Properties predicted by machine learning for real and hypothetical materials.

TiMo (Cmmm) was studied in ML-r²SCAN, where its hyperbolic bandwidth equals 0.000 eV.
Si₁₂H₁₀Br₂N₂Mg (#2) was studied in ML-r2SCAN+rVV10, where its Poisson ratio (ν) equals 0.266.
Ra₂CuMgSb₂F₁₄ (#2) was studied in ML-r²SCAN, where its theoretical density equals 5.66 g/cc.
CaPd(SeO₃)₂ (#15) was studied in ML-r²SCAN, where its characteristic Debye temperature Θ equals 289 K.
Within ML-r2SCAN+U+rVV10, CCl₂ (#164) (at a temperature of 300 K) is found to have a percentage contribution of four-phonon processes to the scattering of heat-carrying phonons of 20.0.
Within ML-r2SCAN shifted to the HSE06 gap, BaSrCaWO6 (P222) is found to have a RI at 589 nm of 2.07.
The (011) surface of Ca3SiO (Imma) was studied in ML-r²SCAN, where its estimated band gap at the surface equals 0.20 eV.
Within ML-r²SCAN, Yb₆ErNi₁₆B₆Cl (#82) is found to have an elastic modulus c66 of 69.8 GPa.
Er3La2Zn7 (R-3m) was studied in ML-r²SCAN, where its product of electrical resistivity ρ and carrier mean free path λ equals 17.4 ×10⁻¹⁶ Ω m².
Ca₄P₂Se (#122) (at a temperature of 300 K) was studied in ML-r2SCAN+rVV10, where its percentage contribution of four-phonon processes to the scattering of heat-carrying phonons equals 9.1.
Within ML-r2SCAN+rVV10, AgGeTe₄ (#11) is found to have a smallest intraband plasma frequency of 2.27 eV.
Ba₂Ag₅Al₅ intermetallic (#38) was studied in ML-r²SCAN, where its R(550 nm) equals 57.7 %.
strontium lutetium molybdenum sulfide (Sr₃Lu₂MoS₉) (#12) was studied in ML-r2SCAN+U, where its E(VB) − E(VB−1) in the spin channel of the valence-band maximum equals 0.076 eV.
the In(101)/GaP(111)B contact was studied in ML-r2SCAN+rVV10 with HSE06 band edges (remark: this method failed a lab check), where its p-type Schottky barrier height equals 0.79 eV.
niobium mercury telluride (NbHg₃Te₄) (#144) was studied in ML-r2SCAN+rVV10, where its DOS at the Fermi level equals 0.254 per eV per atom.
Within ML-GW (G0W0@r2SCAN), Mg3ZnSiAg2Te4Se3 (Cm) is found to have an estimated spin-orbit-corrected direct band-gap energy of 2.14 eV.